Surrogate-model predictions

We ran ML-predicted HSE06 on Ca on Hf's site next to Re on Hf's site in polar orthorhombic HfO2 (remark: shallow levels aren't counted) and found that its ε(-1/-2) above the valence band maximum is 4.23 eV.
When barium at a zirconium site paired with gallium substituting for zirconium in monoclinic ZrO2 [P21/c] is calculated with estimated HSE06 (remark: shallow levels aren't counted), the ε(0/-1) − E_V is 0.84 eV.
When the first-neighbour pair formed by the In-on-C substitution and O substituting for C in β-SiC is calculated with surrogate HSE06 (remark: shallow levels aren't counted), the E(+1/0) − E_VBM is 2.09 eV.